Estimated by a model fitted to DFT

At the ML-r2SCAN+rVV10 level, Pt$_{3}$Si (11$\bar{1}$) covered by hexagonal NbN (10$\bar{1}$0) shows a work of separation of 2.02 J/m².
According to ML-r2SCAN+rVV10, Th$_{3}$Sb$_{4}$ (110) covered by AlF$_{3}$ (10$\bar{1}$4) has a work of separation of 1.23 J/m².
According to ML-r2SCAN+rVV10, NbAs$_{2}$ (001) covered by TaIrTe$_{4}$ (001) has a work of separation of 1.16 J/m².
At the ML-r2SCAN+rVV10 level, Pm-3m MgPd(111) on P63/mmc Zr3Al3C5(0001) shows a work of separation of 2.85 J/m².